## In<sub>0.0625</sub>Al<sub>0.9375</sub>As<sub>0.1875</sub>Sb<sub>0.8125</sub>/InAlAs (56.25% In) on GaSb(110)
ML-HSE06 with spin–orbit coupling results
remark: this method failed a lab check
barrier height for holes going from In<sub>0.0625</sub>Al<sub>0.9375</sub>As<sub>0.1875</sub>Sb<sub>0.8125</sub> to In<sub>0.5625</sub>Al<sub>0.4375</sub>As: 0.3 eV

## Ca<sub>4</sub>SnS<sub>5</sub> [I4, no. 79]
ML-HSE06 results
high-frequency dielectric constant ε<sub>∞</sub>: 5.8

## Rb<sub>2</sub>Ac<sub>2</sub>Si<sub>2</sub>S<sub>9</sub> [P2<sub>1</sub>/m, no. 11]
ML-r2SCAN+rVV10 results
effective mass of electrons: 1.5 m0

## In0.5Al0.4375Ga0.0625As/InAs0.0625P0.4375Sb0.5 on GaAs0.0625Sb0.9375(001)
ML-HSE06 with spin–orbit coupling results
remark: this method failed a lab check
barrier height for electrons going from In<sub>0.5</sub>Al<sub>0.4375</sub>Ga<sub>0.0625</sub>As to InAs<sub>0.0625</sub>P<sub>0.4375</sub>Sb<sub>0.5</sub>: -0.1 eV

## GeSn (9.375% Sn)/Si on Si<sub>0.5</sub>Ge<sub>0.5</sub>(001)
ML-HSE06 with spin–orbit coupling results
remark: this method failed a lab check
barrier height for holes going from Ge<sub>0.90625</sub>Sn<sub>0.09375</sub> to Si: 1.0 eV

## trigonal MgO<sub>2</sub>H<sub>2</sub>(0001) on top of monoclinic As<sub>2</sub>Te<sub>3</sub>(201)
ML-r2SCAN+rVV10 with HSE06 band edges results
barrier height for holes going from MgO<sub>2</sub>H<sub>2</sub> to As<sub>2</sub>Te<sub>3</sub>: -0.8 eV

## CrSbO<sub>4</sub> [I-4m2, no. 119], substitutional As impurity at the Cr site
ML-DD-RSH-CAM results
remark: further charges may be stable
E(+1/0) - E<sub>VBM</sub>: 3.6 eV

## trigonal Cs<sub>2</sub>PtC<sub>2</sub>(11-20) on top of cubic BeSe(110)
ML-r2SCAN+rVV10 with HSE06 band edges results
barrier height for holes going from Cs<sub>2</sub>PtC<sub>2</sub> to BeSe: 2.9 eV

## Sc<sub>2</sub>WO [Cmcm, no. 63]
ML-r2SCAN results
bulk modulus K: 159 GPa

## Th<sub>2</sub>Cu<sub>3</sub>Ga(10-12) slab [P6<sub>3</sub>/mmc, no. 194]
ML-r2SCAN+rVV10 results
specific surface energy: 1.6 J m-2

## gold containing dissolved zinc at 850 kelvin
ML-r2SCAN results
free energy of solute segregation to grain boundaries: -0.2 eV

## RuNi2In7 [I4/mmm], (110) surface
ML-r2SCAN results
WF: 4.2 eV